The numbers that follow are not calculations or measurements: all are machine-learned estimates of what the specified method would give. Some random noise has been added.

If ML-estimated HSE06 is used for the 1NN complex of W at a site normally held by Ga with vanadium at an interstitial site in zinc-blende GaP (remark: all defects neutral), the resulting defect-pair binding energy is about 1.3 eV.
The short answer is that the ML-estimated HSE06 defect-pair binding energy (all species neutral, positive for attraction) for one Mg atom in place of a host Be atom next to Cr at a site normally held by Be in wurtzite BeO is 0.9 eV.
The ML-estimated HSE06 functional places the pair dissociation energy (energy needed to split the neutral pair into isolated neutral defects) for interstitial Ag in the first coordination shell of the Si-on-O substitution in bixbyite Sc2O3 at 3.65 eV.
According to ML-estimated HSE06, the neutral binding energy (referenced to the two isolated neutral defects, positive if pairing is favoured) for one Fe atom in an interstitial position next to substitutional Si on the W site in WS2 (P63/mmc) equals 2.2 eV.
The ML-estimated HSE06 neutral-state binding energy for the Fe interstitial paired with an interstitial Nb atom at nearest-neighbour distance in rutile GeO2 is about 0.0 eV.
ML-estimated HSE06 puts the binding energy (separated minus paired, all defects neutral) for AlN (P63mc) with an interstitial W atom sitting right next to Bi on the N sublattice at 0.97 eV.
Checked the ML-estimated HSE06 binding energy (energy released when two neutral defects form a neutral pair) for HfO2 (Pca21) with the Mn_i defect sitting right next to interstitial B and got 0.7 eV.
Question: For one Sb atom in place of a host O atom and the V_O defect in adjacent positions in the MgO (Fm-3m) lattice, what is the neutral complex binding energy in ML-estimated HSE06? Answer: about 3.6 eV.
Note that the ML-estimated HSE06 pair binding energy for zinc-blende ZnTe containing a single Ta interstitial and Na at a site normally held by Zn as nearest neighbours (remark: all defects neutral) is 2.5 eV.
Applied to a single Ba atom replacing In adjacent to one Na atom in place of a host In atom in In0.5Ga0.5As, with In and Ga in alternate (001) planes (the real alloy is mostly random), ML-estimated HSE06 gives the neutral-pair binding energy (positive when the pair is more stable than its separate neutral parts) as 1.0 eV.
At the ML-estimated HSE06 level, the neutral binding energy (referenced to the two isolated neutral defects, positive if pairing is favoured) for a complex of a single Sn atom replacing B and the Li_B substitutional defect at nearest-neighbour separation in BN (P63/mmc) is 4.95 eV.
The ML-estimated HSE06 number for the pair binding energy of GaSb with a single Te atom replacing Sb sitting right next to Bi at a site normally held by Sb (remark: all defects neutral) is about 0.3 eV.
[ML-estimated HSE06] The defect binding energy (pair and separate parts all uncharged, positive means bound) for the 1NN complex of one Ca atom in place of a host B atom with an interstitial N atom in zinc-blende BAs is about 1.4 eV.
Q: What is the ML-estimated HSE06 binding energy (neutral pair relative to its separate neutral parts, positive if bound) for a single Sb atom replacing As and Au at a site normally held by Ga on neighbouring sites in In0.5Ga0.5As, with In and Ga in alternate (001) planes (the real alloy is mostly random)? A: about 0.4 eV.
Q: What is the ML-estimated HSE06 pair stabilization energy (energy saved by combining two neutral defects into a neutral complex) for a complex of one Sc atom in place of a host Ga atom and P occupying one O site at nearest-neighbour separation in Ga2O3 (C2/m)? A: -0.9 eV.
We report the ML-estimated HSE06 pair binding energy for the Ti_i defect and substitutional Ta on the Si site side by side in 3C-SiC (remark: all defects neutral) as 0.9 eV.
